Machine-learning estimates, not calculations

Within estimated r²SCAN+rVV10, Ti-terminated Ti₂SnC(0001) covered by Ce(111) (remark: this method has passed no lab check, and failed one on pairs that react) is found to have a work of separation of 2.95 J/m². Ti₅Se₄(110) on a HfRu(100) substrate was studied in estimated r²SCAN+rVV10, where its work of separation equals 2.7 J/m². Within estimated r²SCAN+rVV10, Ir₂Si(100) on a CuTe(001) substrate is found to have a work of separation of 1.69 J/m². Within estimated r²SCAN+rVV10, Nb₅B₆(010) on a NbGa₃(112) substrate is found to have a work of separation of 3.9 J/m². Within estimated r²SCAN+rVV10, SrMoO₄(112) covered by Al(001) (remark: this method failed a lab check: a work of adhesion's change between two substrates) is found to have a work of separation of 0.74 J/m². VTc(110) on a TiO(001) substrate was studied in estimated r²SCAN+rVV10, where its work of separation equals 3.66 J/m². MgAg(100) on a PtSn₂(111) substrate was studied in estimated r²SCAN+rVV10, where its work of separation equals 1.47 J/m². Within estimated r²SCAN+rVV10, Ti₅Si₃(101̄1) on a Pd(110) substrate is found to have a work of separation of 4.99 J/m². Within estimated r²SCAN+rVV10, MgAs₄(100) on a GdTaO₄(001) substrate is found to have a work of separation of 0.6 J/m². Within estimated r²SCAN+rVV10, P-421c Pd4Se(001) on P42/nmc HfO2(001) (remark: this method failed a lab check: work of separation) is found to have a work of separation of 1.31 J/m². orthorhombic SrZrO₃(001) on a GdScO₃(001) substrate was studied in estimated r²SCAN+rVV10, where its work of separation equals 3.19 J/m². Fm-3m DyH2(110) on R-3m Pt2Te3(0001) was studied in estimated r²SCAN+rVV10, where its work of separation equals 1.16 J/m².